Crystal  Space group  Method  Cohesive energy of the solid [eV atom⁻¹]
C6H6N2O2S  P21/c  ML-r2SCAN+rVV10  4.85
KBa3Ta7RuO17  P-3m1  ML-DFT-r2SCAN  6.88
Ga2AsSCl  Pmm2  ML-r2SCAN+rVV10  3.49
Ba5Lu6Ni3S4O29  P2_1  ML-DFT-r2SCAN  5.78
MnRh2Pt  I4/mmm  ML-DFT-r2SCAN  5.31
Sb8Te4Pd3Au3  P2_1  ML-DFT-r2SCAN  3.13
Sn2Ti7N8  P-3m1  ML-DFT-r2SCAN  6.12
Ca2ScPt4Si3  P-4m2  ML-DFT-r2SCAN  5.60
Ni2Be(BO3)2  R-3m  ML-DFT-r2SCAN  5.94
As2S3  P31  ML-r2SCAN+rVV10  3.23
Ca2Fe2AsP  P-6m2  ML-DFT-r2SCAN  4.06
La2Ca8Zn  C2/m  ML-DFT-r2SCAN  2.36
LaCuSn4  P4/mmm  ML-DFT-r2SCAN  3.77
Rb2U2SrS6  C2/m  ML-r2SCAN+rVV10  4.95
RaCr2As2  P1  ML-DFT-r2SCAN  3.56
H11C11S2N4O6F3  P1  ML-r2SCAN+rVV10  4.64
Sc3Zn2In  P4/mmm  ML-DFT-r2SCAN  3.33
K2CaUS4  P2/m  ML-r2SCAN+rVV10  4.70
Sr4Nb25O40  P2/m  ML-DFT-r2SCAN  6.73
SrAgInGe2  I-4m2  ML-DFT-r2SCAN  3.29
AgGaCr4Te8  F-43m  ML-r2SCAN+rVV10  3.37
Hf5Ag3S  P6_3/mcm  ML-DFT-r2SCAN  5.18
Bi8C7MoO32  C2  ML-DFT-r2SCAN  4.98
Sr3Pt4Al4  I-43m  ML-DFT-r2SCAN  4.84
ZnPtS2  Pnnm  ML-r2SCAN+rVV10  4.12
CsNaHg2Br6  R-3  ML-r2SCAN+rVV10  2.27
SmMoO3  Cmcm  ML-DFT-r2SCAN  6.49
CaNbF7  Pa-3  ML-DFT-r2SCAN  5.35
ScCr2C2  Fddd  ML-DFT-r2SCAN  5.51
Li5Cd4Al2VS12  P2  ML-r2SCAN+rVV10  3.73
Ga5Co16Mo15Pt4  P-1  ML-DFT-r2SCAN  5.01
Rb2Ce3N9  P2_1/c  ML-DFT-r2SCAN  4.80